# Estimates from a network trained on simulations for known or invented materials

When a (0 0 1) slab of Ru4CrAl4Ge [Amm2, No. 38] is calculated with ML-RPBE, the DFT (RPBE) adsorption energy for H* is -0.40 eV. When a (1 1 0) slab of AlCu2O4 [Fd-3m, No. 227] is calculated with ML-RPBE, the RPBE Ead(CO) is -0.75 eV. We ran an ML model of the study of adsorption in HSE06+D4 (starting from r²SCAN's structures) on a (0 0 1) slab of YMnIrGe2 [I-4m2, No. 119] and found that its CO adsorption energy (HSE06+D4) is -1.49 eV. When a (0 1 0) slab of Gd2Ni2In [Cmmm, No. 65] is calculated with ML-r2SCAN, the r2SCAN-calculated adsorption energy E_ads for NH3 is -0.84 eV. We ran an ML model of the study of adsorption in HSE06 (starting from r²SCAN's structures) on a (0001) slab of Zr2SiC [P63/mmc, No. 194] and found that its HSE06-calculated hydrogen adsorption energy ΔE_H is -1.57 eV. When the (001) surface of Mn2Zn [I4/mmm] is calculated with ML-r2SCAN, the r2SCAN-calculated oxygen adsorption energy ΔE_O is -1.42 eV. When a (2 1 0) slab of Mg3AgAu12 [P4/mmm, No. 123] is calculated with ML-r2SCAN, the r2SCAN-calculated hydrogen adsorption energy ΔE_H is 0.03 eV. When a (0001) slab of Y6WO12 [R-3, No. 148] is calculated with ML-r2SCAN, the r2SCAN-calculated adsorption energy E_ads for CO is -0.46 eV. We ran ML-RPBE on the (11-1) surface of Na2SrCaAs2 [P-1] and found that its DFT (RPBE) adsorption energy for O* is -0.14 eV. We ran ML-RPBE on the (001) surface of Rb3LaBi2Te6 [C2/m] and found that its DFT (RPBE) adsorption energy for C* is 4.80 eV. When a (20-21) slab of AgAlTe2 [P-62m, No. 189] is calculated with ML-RPBE, the DFT (RPBE) adsorption energy for H* is 0.34 eV. We ran ML-RPBE on the (11-20) surface of Mg4AlZn3Cu3W4 [P3m1] and found that its DFT (RPBE) adsorption energy for H* is -0.68 eV. We ran an ML model of the study of adsorption in HSE06+D4 (starting from r²SCAN's structures) on the (111) surface of Rb8P8Se21S3 [I213] and found that its CO adsorption energy (HSE06+D4) is -0.29 eV. When a (1 1 4) slab of MoZn3 [I4/mmm, No. 139] is calculated with an ML model of the study of adsorption in HSE06 (starting from r²SCAN's structures), the HSE06-calculated hydrogen adsorption energy ΔE_H is -0.72 eV. We ran ML-RPBE on a (0 0 1) slab of Ba6Au5 [Immm, No. 71] and found that its DFT (RPBE) adsorption energy for H* is -0.30 eV. When the (100) surface of Mg2GeN2 [P42/mbc] is calculated with ML-RPBE, the DFT (RPBE) adsorption energy for N* is 0.98 eV. When the (112) surface of GdFe4Sn6 [P-4m2] is calculated with ML-RPBE, the DFT (RPBE) adsorption energy for H* is -0.44 eV. We ran ML-RPBE on a (1 0 0) slab of ScZnMn4 [F-43m, No. 216] and found that its DFT (RPBE) adsorption energy for H* is -0.62 eV. We ran an ML model of the study of adsorption in HSE06+D4 (starting from r²SCAN's structures) on the (01-12) surface of Na3Sc8Zr3S16 [R3m] and found that its E_ads(Cl) from HSE06+D4 is -2.03 eV. We ran ML-RPBE on a (0 1 -1) slab of Rh3Pt2 [P-1, No. 2] and found that its RPBE Ead(CO) is -1.78 eV. We ran an ML model of the study of adsorption in HSE06 (starting from r²SCAN's structures) on a (0 0 1) slab of GdSn2TaV8O28 [P-1, No. 2] and found that its HSE06-calculated fluorine adsorption energy ΔE_F is 1.67 eV. When a (10-12) slab of BaGaGe [P63/mmc, No. 194] is calculated with ML-RPBE, the DFT (RPBE) adsorption energy for H* is -0.16 eV. When a (1 1 6) slab of CeTlCr3Ni3Pd2 [I4/mmm, No. 139] is calculated with an ML model of the study of adsorption in HSE06 (starting from r²SCAN+rVV10's structures), the HSE06-calculated hydrogen adsorption energy ΔE_H is -0.83 eV. We ran ML-r2SCAN on a (1 3 0) slab of HfCo4B4 [P42/n, No. 86] and found that its r2SCAN-calculated chlorine adsorption energy ΔE_Cl is -2.02 eV. We ran an ML model of the study of adsorption in HSE06+D4 (starting from r²SCAN's structures) on the (001) surface of Y2ZnGa2CN2 [P4/n] and found that its E_ads(O) from HSE06+D4 is -0.46 eV. When a (1 0 0) slab of Ni5C2 [C2/c, No. 15] is calculated with an ML model of the study of adsorption in HSE06 (starting from r²SCAN's structures), the energy of adsorption of OH from the Heyd–Scuseria–Ernzerhof (HSE06) functional is -0.26 eV. We ran ML-RPBE on the (010) surface of OsNi [Pnma] and found that its DFT (RPBE) adsorption energy for H* is -0.50 eV. When a (1 1 0) slab of Zr3NbFe4 [P4/mmm, No. 123] is calculated with an ML model of the study of adsorption in HSE06+D4 (starting from r²SCAN's structures), the E_ads(H) from HSE06+D4 is -1.21 eV. When the (10-11) surface of Sc2SbS [P63/mmc] is calculated with ML-r2SCAN, the r2SCAN-calculated hydrogen adsorption energy ΔE_H is -0.91 eV. We ran an ML model of the study of adsorption in HSE06+D4 (starting from r²SCAN's structures) on a (10-10) slab of Ti3Pt3Al2 [P63/mcm, No. 193] and found that its CO adsorption energy (HSE06+D4) is -2.57 eV. We ran an ML model of the study of adsorption in HSE06+D4 (starting from r²SCAN's structures) on a (10-13) slab of α-Ti3AlC2 and found that its OH adsorption energy (HSE06+D4) is -2.57 eV. When the (10-13) surface of Ba5Er2Al2ZrO13 [P63/mmc] is calculated with an ML model of the study of adsorption in HSE06 (starting from r²SCAN's structures), the HSE06-calculated fluorine adsorption energy ΔE_F is -1.31 eV.